Note: every value here is a machine-learned estimate of the named method's result; none was calculated or measured. Some random noise has been added.

In estimated r2SCAN+rVV10, the impurity-modified work of separation associated with the Al(001)-on-TaSi2(0001) interface carrying boron impurities at 5.1e14 cm⁻² (remark: this method has passed no lab check, and failed one on pairs that react) is about 3.1 J/m^2.
Modelling Co(0001)/WSi2(001) with 8.1e14 chlorine atoms per square centimetre between film and substrate (remark: this method has passed no lab check, and failed one on pairs that react) with estimated r2SCAN+rVV10, one finds that the relaxed adhesion energy (work per area to split the interface, minimized over which surface keeps the impurity) is about 0.5 J/m^2.
Here the relaxed separation work for Be(0001) on Nb-terminated NbB2(0001) with fluorine at an areal density of 13.7 nm^-2 trapped beneath the film (remark: this method has passed no lab check, and failed one on pairs that react) is given by estimated r2SCAN+rVV10 as 0.4 J/m^2.
Property: relaxed separation energy per unit area; system: Rh(001) on PdCoO2(01-12) with 10.4 atoms of manganese per square nanometre between them (remark: this method has passed no lab check, and failed one on pairs that react); estimated r2SCAN+rVV10 value: 3.35 J/m^2.
Density functional theory with estimated r2SCAN puts the relaxed interfacial work of separation for a layer of In(101) on a substrate of NbB(010) with an amount of nitrogen equivalent to 0.42 ML sandwiched between them (remark: not checked against measurements) at 1.3 J/m^2.
Estimated r2SCAN predicts the relaxed work of separation (impurity left on the energetically preferred surface) for an overlayer of Au(111) on Ta3N5(011) with 8.0 atoms of hydrogen per square nanometre at the buried interface (remark: not checked against measurements) to be 0.15 J/m^2.
Checked the estimated r2SCAN+rVV10 relaxed separation work (lower of the values for leaving the impurity on the film or on the substrate) for a layer of W(110) on a substrate of Hf-terminated SrHfO3(101) with manganese at a dose of 1.5e14 cm^-2 sandwiched between them (remark: this method failed a lab check: a work of adhesion's change between two substrates) and got about 2.3 J/m^2.
The relaxed work of separation (cost per unit area of detaching the film, with the impurity on the more favourable face) that estimated r2SCAN+rVV10 assigns to Cu(111)/Ta-terminated Ta2N(0001) with 8.3e14 atoms/cm² of nitrogen between film and substrate (remark: this method has passed no lab check, and failed one on pairs that react) is about 2.3 J/m^2.
In this work, the relaxed work of separation (cost per unit area of detaching the film, with the impurity on the more favourable face) for a film of Ag(111) on Si2N2O(010) with oxygen impurities at 1.0e15 cm⁻² at the interface (remark: this method failed its lab check) at the estimated r2SCAN+rVV10 level is 1.94 J/m^2.
Using estimated r2SCAN+rVV10, we find that the relaxed interfacial work of separation for an overlayer of Pb(111) on V-terminated V2AlC(0001) with 5.4e14 atoms/cm² of hydrogen at the buried interface (remark: this method has passed no lab check, and failed one on pairs that react) is 1.79 J/m^2.
